Surrogate-model predictions

{"formula": "periclase (MgO)", "case": "defect pair of phosphorus substituting for magnesium and a vacancy on the magnesium sublattice", "xc": "ML-predicted HSE06 hybrid DFT", "complex binding energy for (P_Mg-V_Mg)^3- formed from P_Mg^- + V_Mg^2- (isolated defects minus complex) [eV]": -0.09}
{"formula": "bixbyite In2O3", "case": "defect pair of aluminum substituting for indium and tantalum substituting for indium", "xc": "estimated HSE06 hybrid DFT", "complex binding energy for (Al_In-Ta_In)^2+ formed from Al_In^0 + Ta_In^2+ (isolated defects minus complex) [eV]": 0.11}
{"formula": "GeO2", "sg": "P3121", "case": "Fe migration by the interstitial mechanism, α-quartz, charge +1", "xc": "ML-estimated r2SCAN meta-GGA", "migration barrier [eV]": 0.22}
{"formula": "InGaZnO4", "sg": "P2/m", "case": "O on In's site next to Ti on In's site, an ordered alloy", "xc": "estimated HSE06 hybrid DFT", "complex binding energy for (O_In-Ti_In)^2+ formed from O_In^+ + Ti_In^+ (isolated defects minus complex) [eV]": 0.09}
{"formula": "baddeleyite-type HfO2", "case": "defect pair of an interstitial chromium atom and an interstitial fluorine atom", "xc": "ML-estimated HSE06 hybrid DFT", "complex binding energy for (Cr_i-F_i)^2+ formed from Cr_i^3+ + F_i^- (isolated defects minus complex) [eV]": 1.09}
{"formula": "rutile (TiO2)", "case": "defect pair of niobium substituting for titanium and an interstitial copper atom", "xc": "ML-predicted HSE06 hybrid DFT", "complex binding energy for neutral pair from neutral constituents (isolated defects minus complex) [eV]": 0.17}
{"formula": "theta-Al2O3", "case": "defect pair of a vacancy on the aluminum sublattice and a vacancy on the aluminum sublattice", "xc": "ML-HSE06 hybrid DFT", "remark": "shallow levels aren't counted", "E(3-/4-) - E_VBM [eV]": 2.63}
{"formula": "3C-SiC", "sg": "F-43m", "case": "interstitial Cl next to interstitial Ni", "xc": "surrogate HSE06 hybrid DFT", "complex binding energy for (Cl_i-Ni_i)^2+ formed from Cl_i^+ + Ni_i^+ (isolated defects minus complex) [eV]": 0.01}
{"formula": "beta-Si3N4", "sg": "No. 176", "case": "defect pair of zirconium substituting for silicon and an interstitial oxygen atom", "xc": "ML-predicted HSE06 hybrid DFT", "complex binding energy for (Zr_Si-O_i)^2- formed from Zr_Si^0 + O_i^2- (isolated defects minus complex) [eV]": 1.25}
{"formula": "cubic CaF2", "sg": "No. 225", "case": "defect pair of chlorine substituting for fluorine and a vacancy on the calcium sublattice", "xc": "ML-estimated HSE06 hybrid DFT", "complex binding energy for (Cl_F-V_Ca)^0 formed from Cl_F^+ + V_Ca^- (isolated defects minus complex) [eV]": 3.51}
{"formula": "zinc-blende InP", "sg": "No. 216", "case": "defect pair of an interstitial fluorine atom and an interstitial hydrogen atom", "xc": "ML-estimated HSE06 hybrid DFT", "complex binding energy for Fermi level at the conduction band minimum (isolated defects minus complex) [eV]": 0.87}
{"formula": "zinc-blende GaAs", "sg": "F-43m", "case": "Mn on Ga's site next to interstitial N", "xc": "ML-HSE06 hybrid DFT", "remark": "shallow levels aren't counted", "acceptor ionization energy (0/-) [eV]": 0.48}
{"formula": "diamond cubic Si", "sg": "No. 227", "case": "defect pair of tin on a lattice site and an interstitial iron atom", "xc": "estimated HSE06 hybrid DFT", "complex binding energy for (Sn_Si-Fe_i)^+ formed from Sn_Si^0 + Fe_i^+ (isolated defects minus complex) [eV]": 0.04}
{"formula": "C", "sg": "Fd-3m", "case": "Sn on C's site next to Zn on C's site", "xc": "ML-estimated HSE06 hybrid DFT", "complex binding energy for Fermi level at the conduction band minimum (isolated defects minus complex) [eV]": -1.1}
{"formula": "zinc-blende ZnS", "sg": "No. 216", "case": "defect pair of silver substituting for zinc and an interstitial fluorine atom", "xc": "ML-predicted HSE06 hybrid DFT", "complex binding energy for Fermi level in the middle of the gap (isolated defects minus complex) [eV]": -0.26}
{"formula": "beta-Ga2O3", "sg": "C2/m", "case": "Fe on Ga's site next to Sr on Ga's site", "xc": "ML-predicted HSE06 hybrid DFT", "complex binding energy for neutral pair from neutral constituents (isolated defects minus complex) [eV]": 0.52}
{"formula": "antiferrodistortive SrTiO3", "case": "defect pair of iron substituting for titanium and zinc substituting for titanium", "xc": "surrogate HSE06 hybrid DFT", "complex binding energy for (Fe_Ti-Zn_Ti)^3- formed from Fe_Ti^- + Zn_Ti^2- (isolated defects minus complex) [eV]": -0.16}
{"formula": "C-type Y2O3", "case": "defect pair of zinc substituting for yttrium and a vacancy on the yttrium sublattice", "xc": "ML-predicted HSE06 hybrid DFT", "complex binding energy for neutral pair from neutral constituents (isolated defects minus complex) [eV]": 1.36}
{"formula": "hexagonal BN", "sg": "No. 194", "case": "iodine diffusing interstitially, hexagonal, q = -1", "xc": "surrogate HSE06 hybrid DFT", "migration barrier [eV]": 0.27}
{"formula": "monoclinic ordered Hf0.5Zr0.5O2", "sg": "No. 7", "case": "defect pair of aluminum substituting for hafnium and sulfur substituting for oxygen, ordered alloy", "xc": "estimated HSE06 hybrid DFT", "remark": "shallow levels aren't counted", "E(+/-) - E_VBM [eV]": 2.44}
{"formula": "monoclinic ZrO2", "sg": "No. 14", "case": "defect pair of tungsten substituting for zirconium and an interstitial copper atom", "xc": "surrogate HSE06 hybrid DFT", "remark": "shallow levels aren't counted", "E(3+/2+) - E_VBM [eV]": 2.77}
{"formula": "cubic CdTe", "sg": "No. 216", "case": "gold diffusing interstitially, zinc-blende, q = +1", "xc": "ML-estimated HSE06 hybrid DFT", "migration barrier [eV]": 0.5}
{"formula": "wurtzite AlN", "sg": "No. 186", "case": "defect pair of yttrium substituting for aluminum and zinc substituting for aluminum", "xc": "surrogate HSE06 hybrid DFT", "complex binding energy for neutral pair from neutral constituents (isolated defects minus complex) [eV]": 0.16}
{"formula": "wurtzite BeO", "case": "defect pair of a vacancy on the oxygen sublattice and an interstitial lithium atom", "xc": "ML-estimated HSE06 hybrid DFT", "remark": "shallow levels aren't counted", "E_CBM - E(0/-) [eV]": 1.97}
{"formula": "ZrSiO4", "sg": "I41/amd", "case": "Li on Zr's site next to Mg on Si's site", "xc": "surrogate HSE06 hybrid DFT", "complex binding energy for (Li_Zr-Mg_Si)^5- formed from Li_Zr^3- + Mg_Si^2- (isolated defects minus complex) [eV]": -1.84}
{"formula": "wurtzite GaN", "case": "defect pair of sodium substituting for gallium and a vacancy on the nitrogen sublattice", "xc": "estimated HSE06 hybrid DFT", "complex binding energy for (Na_Ga-V_N)^- formed from Na_Ga^2- + V_N^+ (isolated defects minus complex) [eV]": 2.09}
{"formula": "hexagonal ZnO", "sg": "No. 186", "case": "titanium diffusing interstitially, wurtzite, q = +4", "xc": "estimated r2SCAN meta-GGA", "migration barrier [eV]": 1.42}
{"formula": "YF3", "sg": "Pnma", "case": "Ge migration by the interstitial mechanism, orthorhombic, charge 0", "xc": "surrogate r2SCAN meta-GGA", "migration barrier [eV]": 0.73}
{"formula": "cubic AlAs", "sg": "No. 216", "case": "migration of the Cl_As–V_As pair, zinc-blende, q = +3", "xc": "surrogate r2SCAN meta-GGA", "migration barrier [eV]": 2.37}
{"formula": "hexagonal La2O3", "sg": "P-3m1", "case": "Zr on La's site next to interstitial Li", "xc": "ML-HSE06 hybrid DFT", "complex binding energy for (Zr_La-Li_i)^2- formed from Zr_La^- + Li_i^- (isolated defects minus complex) [eV]": 0.28}